Formula, Space group, System, Functional, Remark, Result
Au(001)/ThO2(111) (fluorite structure), -, -, ML-r²SCAN+rVV10 with HSE06 band edges, -, n-type Schottky barrier 3.19 eV
non-crystalline Ga20Sb32S48, -, -, ML-r²SCAN+rVV10, a learned potential made the glass, modulus of elasticity 32.7 GPa
Ag4Mn3Te8, R-3m, "neutral Mn vacancy, Mn-rich", ML-r²SCAN+rVV10, -, defect formation energy 2.05 eV
Ga2LaPd2Sc(11-21) surface, "P6222, no. 180", -, ML-DFT-r2SCAN, -, vacuum work function 3.64 eV
BrCl2Y, "C2/m, no. 12", -, ML-r²SCAN+rVV10, -, effective mass of electrons 1.36 m_e
PdSeS, P212121, temperature: 300, ML-r²SCAN+rVV10, -, "isotopically pure average lattice thermal conductivity at 300 K (r2SCAN, BTE) 13.9 W/m-K"
Hg3Mg3Sc2, "P63/mcm, no. 193", -, ML-DFT-PBEsol, -, G 27.0 GPa
amorphous Ti51Ta37Si12 oxide, -, -, ML-r²SCAN+rVV10, a learned potential made the glass, modulus of elasticity 97 GPa
Br16MnS4Y5Zr6, "R-3m, no. 166", -, ML-DFT-r2SCAN, without LO-TO splitting, highest-frequency Γ mode without LO–TO splitting 359 cm-1
Ce6HfZrC8, P6mm, -, ML-DFT-r2SCAN, -, G 71 GPa
non-crystalline Si0.53Ti0.47O0.938N0.708, -, -, ML-r²SCAN with HSE06's shift, a learned potential made the glass; this method failed a lab check, predicted E_Tauc 3.36 eV
Ca3Pt2Sb3, "Cmcm, no. 63", -, ML-r²SCAN+rVV10, -, plasma frequency 2.75 eV